ML estimates:

Task: estimate the ML-r2SCAN+rVV10 result for bilayer BiS<sub>2</sub> (remark: this method failed a lab check).
Answer: separation energy per unit area 0.374 J/m2

Q: What does ML-r2SCAN+rVV10 give for bilayer Sm<sub>2</sub>Pt(OH)<sub>6</sub> (remark: this method failed a lab check)?
A: The separation energy per unit area is 0.691 J/m2.

Task: estimate the ML-r2SCAN+rVV10 result for bilayer Nb2CSe2 (remark: this method failed a lab check).
Answer: separation energy per unit area 0.386 J/m2

Q: What does ML-r2SCAN+rVV10 give for bilayer ZrI2 (remark: this method failed a lab check)?
A: The separation energy per unit area is 0.250 J/m2.

Q: What does ML-r2SCAN+rVV10 give for bilayer CaI<sub>2</sub> (remark: this method failed a lab check)?
A: The separation energy per unit area is 0.163 J/m2.

Q: What does ML-r2SCAN+rVV10 give for bilayer MgC2N2S2 (remark: this method failed a lab check)?
A: The separation energy per unit area is 0.208 J/m2.

Task: estimate the ML-r2SCAN+rVV10 result for bilayer GeSeS (remark: this method failed a lab check).
Answer: separation energy per unit area 0.246 J/m2

Q: What does ML-r2SCAN+rVV10 give for bilayer ZrSeS (remark: this method failed a lab check)?
A: The separation energy per unit area is 0.278 J/m2.

Q: What does ML-r2SCAN+rVV10 give for bilayer VCl<sub>3</sub> (remark: this method failed a lab check)?
A: The separation energy per unit area is 0.199 J/m2.

Task: estimate the ML-r2SCAN+rVV10 result for bilayer CaTe<sub>3</sub> (remark: this method failed a lab check).
Answer: separation energy per unit area 0.355 J/m2

Q: What does ML-r2SCAN+rVV10 give for bilayer W3Te4 (remark: this method failed a lab check)?
A: The separation energy per unit area is 0.356 J/m2.

Task: estimate the ML-r2SCAN+rVV10 result for bilayer SnAlAs<sub>2</sub>Se<sub>6</sub> (remark: this method failed a lab check).
Answer: separation energy per unit area 0.285 J/m2

Q: What does ML-r2SCAN+rVV10 give for bilayer Sb<sub>2</sub>TeS<sub>2</sub> (remark: this method failed a lab check)?
A: The separation energy per unit area is 0.298 J/m2.

Q: What does ML-r2SCAN+rVV10 give for bilayer PtI<sub>3</sub> (space group 151) (remark: this method failed a lab check)?
A: The separation energy per unit area is 0.281 J/m2.

Task: estimate the ML-r2SCAN+rVV10 result for bilayer RhSCl (remark: this method failed a lab check).
Answer: separation energy per unit area 0.276 J/m2

Q: What does ML-r2SCAN+rVV10 give for bilayer Mg2Ga2Se5 (remark: this method failed a lab check)?
A: The separation energy per unit area is 0.250 J/m2.

Task: estimate the ML-r2SCAN+rVV10 result for bilayer SnSe (remark: this method failed a lab check).
Answer: separation energy per unit area 0.494 J/m2

Task: estimate the ML-r2SCAN+rVV10 result for bilayer SbBr<sub>3</sub> (remark: this method failed a lab check).
Answer: separation energy per unit area 0.188 J/m2

Task: estimate the ML-r2SCAN+rVV10 result for bilayer TiTaTe<sub>4</sub> (remark: this method failed a lab check).
Answer: separation energy per unit area 0.362 J/m2

Q: What does ML-r2SCAN+rVV10 give for bilayer Hf<sub>3</sub>Te<sub>2</sub> (remark: this method failed a lab check)?
A: The separation energy per unit area is 0.459 J/m2.

Task: estimate the ML-r2SCAN+rVV10 result for bilayer NbTe<sub>2</sub>As<sub>2</sub> (remark: this method failed a lab check).
Answer: separation energy per unit area 0.341 J/m2

Task: estimate the ML-r2SCAN+rVV10 result for bilayer RhTeCl (remark: this method failed a lab check).
Answer: separation energy per unit area 0.290 J/m2

Q: What does ML-r2SCAN+rVV10 give for bilayer FeOCl (remark: this method failed a lab check)?
A: The separation energy per unit area is 0.222 J/m2.

Q: What does ML-r2SCAN+rVV10 give for bilayer GeBi2Se4 (remark: this method failed a lab check)?
A: The separation energy per unit area is 0.302 J/m2.

Q: What does ML-r2SCAN+rVV10 give for bilayer TaOF3 (remark: this method failed a lab check)?
A: The separation energy per unit area is 0.387 J/m2.

Task: estimate the ML-r2SCAN+rVV10 result for bilayer Y2AsS2 (remark: this method failed a lab check).
Answer: separation energy per unit area 0.335 J/m2

Q: What does ML-r2SCAN+rVV10 give for bilayer NbTe<sub>2</sub> (remark: this method failed a lab check)?
A: The separation energy per unit area is 0.452 J/m2.

Q: What does ML-r2SCAN+rVV10 give for bilayer NiI<sub>2</sub>O<sub>6</sub> (remark: this method failed a lab check)?
A: The separation energy per unit area is 0.752 J/m2.

Task: estimate the ML-r2SCAN+rVV10 result for bilayer Pb5S2I6 (remark: this method failed a lab check).
Answer: separation energy per unit area 0.220 J/m2

Task: estimate the ML-r2SCAN+rVV10 result for bilayer MnAs2Te4 (remark: this method failed a lab check).
Answer: separation energy per unit area 0.332 J/m2

Q: What does ML-r2SCAN+rVV10 give for bilayer As2S3 (group 2) (remark: this method failed a lab check)?
A: The separation energy per unit area is 0.261 J/m2.

Task: estimate the ML-r2SCAN+rVV10 result for bilayer PdTeSe (remark: this method failed a lab check).
Answer: separation energy per unit area 0.597 J/m2